Machine-learning estimates, not calculations

Calculations on cubic GaP(100) with a rhombohedral SmSI(0001) overlayer with surrogate r²SCAN+rVV10 yield an ideal work of separation (W_sep) of 0.2 J m-2.